Machine-learning estimates, not calculations

Ga on Sb's site next to Mg on Ga's site in zinc-blende GaSb (space group F-43m) was studied in surrogate HSE06, where its binding energy E_b for Ga_{Sb}^{0} + Mg_{Ga}^{-} + h⁺ ⇌ (Ga_{Sb}-Mg_{Ga})^{0} (> 0 is attractive) equals 0.42 eV.
Within ML-estimated HSE06, a nearest-neighbor Na_{Ga}–V_{O} pair in GaInO4Zn (space group P2/m, No. 10) (ordered mixed crystal) is found to have a binding energy E_b for Na_{Ga}^{0} + V_{O}^{2+} ⇌ (Na_{Ga}-V_{O})^{2+} (> 0 is attractive) of 0.83 eV.
Within estimated HSE06, a nearest-neighbor Bi_{Si}–Pd_{Si} pair in zinc-blende Si0.5Ge0.5 (ordered mixed crystal) (remark: shallow levels aren't counted) is found to have an acceptor ionization energy (-/0) of 0.77 eV.
Oxygen-vacancy-assisted migration of oxygen-site sulfur in tetragonal OSn (2+ charge state) was studied in ML-HSE06, where its migration barrier equals 1.56 eV.
A nearest-neighbor Be_{Ge}–P_{Ge} pair in alpha-quartz GeO2 was studied in estimated HSE06, where its binding energy E_b for neutral defects (> 0 is attractive) equals 4.25 eV.
A nearest-neighbor N_{O}–Sr_{In} pair in bixbyite In2O3 was studied in ML-predicted HSE06, where its binding energy E_b for N_{O}^{3+} + Sr_{In}^{-} ⇌ (N_{O}-Sr_{In})^{2+} (> 0 is attractive) equals 1.69 eV.
Within ML-HSE06, a nearest-neighbor O_{Si}–P_{Si} pair in Si-I is found to have a binding energy E_b for p-type limit, E_F = E_v (> 0 is attractive) of 0.43 eV.
Within ML-predicted HSE06, a nearest-neighbor Ta_{Hf}–Ta_{Hf} pair in hafnon (HfO4Si) is found to have a binding energy E_b for Ta_{Hf}^{0} + Ta_{Hf}^{+} ⇌ (Ta_{Hf}-Ta_{Hf})^{+} (> 0 is attractive) of 0.2 eV.
Within estimated HSE06, a nearest-neighbor Hf_{Si}–Nb_{Si} pair in beta-N4Si3 is found to have a binding energy E_b for neutral defects (> 0 is attractive) of 0.4 eV.
A nearest-neighbor Li_{i}–Na_{i} pair in Ge-I was studied in ML-estimated HSE06, where its binding energy E_b for neutral defects (> 0 is attractive) equals 0.05 eV.
A nearest-neighbor Zr_{Al}–F_{i} pair in θ-Al2O3 was studied in ML-estimated HSE06, where its binding energy E_b for Zr_{Al}^{+} + F_{i}^{0} ⇌ (Zr_{Al}-F_{i})^{+} (> 0 is attractive) equals 0.53 eV.
Ba migration by the vacancy mechanism in La2O3 (space group P-3m1) (hexagonal, on La's site, paired with a vacancy of La, charge -4) was studied in ML-estimated HSE06, where its migration barrier equals 1.93 eV.
Within estimated HSE06, a nearest-neighbor C_{Zn}–F_{i} pair in sphalerite TeZn is found to have a binding energy E_b for C_{Zn}^{2+} + F_{i}^{-} ⇌ (C_{Zn}-F_{i})^{+} (> 0 is attractive) of 1.14 eV.
A nearest-neighbor Hf_{Zr}–W_{Zr} pair in m-O2Zr was studied in estimated HSE06, where its binding energy E_b for neutral defects (> 0 is attractive) equals 0.02 eV.
A nearest-neighbor Ta_{Ga}–Ga_{i} pair in wurtzite GaN was studied in ML-estimated HSE06, where its binding energy E_b for Ta_{Ga}^{0} + Ga_{i}^{+} ⇌ (Ta_{Ga}-Ga_{i})^{+} (> 0 is attractive) equals 1.4 eV.
Within estimated HSE06, a nearest-neighbor Mg_{Zr}–Na_{Hf} pair in ordered Hf0.5Zr0.5O2 (space group Pc, No. 7) (ordered mixed crystal) is found to have a binding energy E_b for Mg_{Zr}^{+} + Na_{Hf}^{0} ⇌ (Mg_{Zr}-Na_{Hf})^{+} (> 0 is attractive) of 1.36 eV.
As on O's site next to Cl on O's site in β-Ga2O3 (space group C2/m) was studied in estimated HSE06, where its binding energy E_b for As_{O}^{-} + Cl_{O}^{+} ⇌ (As_{O}-Cl_{O})^{0} (> 0 is attractive) equals 0.51 eV.
A nearest-neighbor Ta_{Hf}–Cu_{i} pair in m-HfO2 was studied in estimated HSE06, where its binding energy E_b for Ta_{Hf}^{0} + Cu_{i}^{0} ⇌ (Ta_{Hf}-Cu_{i})^{0} (> 0 is attractive) equals 0.66 eV.
Within ML-estimated HSE06, silicon-vacancy-assisted migration of silicon-site zinc in 4H-CSi (2- charge state) is found to have a migration barrier of 3.87 eV.
A nearest-neighbor As_{La}–H_{i} pair in rhombohedral AlLaO3 was studied in ML-HSE06, where its binding energy E_b for As_{La}^{2-} + H_{i}^{+} ⇌ (As_{La}-H_{i})^{-} (> 0 is attractive) equals 1.75 eV.
Within ML-predicted HSE06, Ni migration by the interstitial mechanism in C (space group Fd-3m) (diamond-cubic, charge +1) is found to have a migration barrier of 0.49 eV.
In on Ga's site next to interstitial Co in zinc-blende GaAs (space group F-43m) was studied in ML-estimated HSE06, where its binding energy E_b for In_{Ga}^{0} + Co_{i}^{+} ⇌ (In_{Ga}-Co_{i})^{+} (> 0 is attractive) equals 0 eV.
Within ML-r2SCAN, As migration by the interstitial mechanism in MgO (space group Fm-3m) (rock-salt, charge +1) is found to have a migration barrier of 0.86 eV.
Within ML-HSE06, Si on O's site next to interstitial O in anatase TiO2 (space group I41/amd) is found to have a binding energy E_b for Si_{O}^{2-} + O_{i}^{2-} ⇌ (Si_{O}-O_{i})^{4-} (> 0 is attractive) of 0.27 eV.